Values estimated by a neural network (not first-principles results).

Compound	Symmetry	Method	Remark	Result
monolayer WSi2N4 on CoSi2(111)	-	ML-r2SCAN+rVV10 with HSE06 band edges	this method failed a lab check	electron barrier height 1.9 eV
(031)-oriented CoYGeO5 surface	Pbam	ML-r2SCAN	-	surface energy σ 1.7 J m-2